These calculated values have been blurred a little, so none is exact

Q: What does approximate hybrid DFT (HSE06) give for La on Al's site next to interstitial H in α-Al2O3 (space group R-3c)?
A: The E_bind for neutral pair from neutral constituents (positive means attraction) is -0.12 eV.

Task: estimate the approximate hybrid DFT (HSE06) result for the vacancy-B pair (Va_Al–B_Al) in 2H-AlN (remark: B_Al–v_Al can rearrange into a lower defect; v_Al can rearrange into a lower defect).
Answer: E_bind for neutral pair from neutral constituents (positive means attraction) 0.42 eV

Task: estimate the approximate DFT (r2SCAN) result for Inᵢ diffusion in zinc blende GaSb (q = +1).
Answer: 3D migration barrier 1.7 eV

Task: estimate the approximate hybrid DFT (HSE06) result for the vacancy-Sc pair (Va_Si–Sc_Si) in 4H-SiC (remark: Sc_Si–v_Si(-3) can rearrange into a lower defect; Sc_Si–v_Si can rearrange into a lower defect; v_Si can rearrange into a lower defect).
Answer: E_bind for (Sc_Si-Va_Si)[3-] formed from Sc_Si[-] + Va_Si[2-] (positive means attraction) -0.26 eV

Q: What does approximate hybrid DFT (HSE06) give for C on N's site next to a vacancy of N in Si2N2O (space group Cmc21) (remark: C_N–v_N(0) can rearrange into a lower defect; C_N–v_N can rearrange into a lower defect; v_N can rearrange into a lower defect)?
A: The E_bind for (C_N-Va_N)[0] formed from C_N[-] + Va_N[+] (positive means attraction) is 1.25 eV.

Q: What does approximate hybrid DFT (HSE06) give for the P-N pair (P_Si–N_O) in hafnon (HfSiO₄)?
A: The (0/2-) level relative to the valence band maximum is 5.81 eV.

Q: What does approximate DFT (r2SCAN) give for H migration by the interstitial mechanism in MoS2 (space group P63/mmc) (bulk 2H, charge -1)?
A: The migration barrier within the (0 0 1) plane is 0.42 eV.

Q: What does approximate hybrid DFT (HSE06) give for the Ge-F pair (Ge_In–F_O) in bixbyite In₂O₃ (space group Ia3̄)?
A: The E_bind for neutral pair from neutral constituents (positive means attraction) is -0.49 eV.

Q: What does approximate hybrid DFT (HSE06) give for the Nb-Cl pair (Nb_Zr–Cl_O) in monoclinic ZrO₂ (space group P2₁/c)?
A: The (-/2-) level relative to the valence band maximum is 5.37 eV.

Task: estimate the approximate hybrid DFT (HSE06) result for the Sc-S pair (Sc_Ga–S_N) in α-GaN.
Answer: E_bind for EF at midgap (positive means attraction) -0.08 eV

Task: estimate the approximate hybrid DFT (HSE06) result for Be on C's site next to a vacancy of C in C (space group Fd-3m).
Answer: E_bind for neutral pair from neutral constituents (positive means attraction) 5.23 eV

Task: estimate the approximate hybrid DFT (HSE06) result for the Cd-Be pair (Cd_In–Be_In) in cubic InP (space group F4̄3m).
Answer: E_bind for EF at the CBM (positive means attraction) -0.2 eV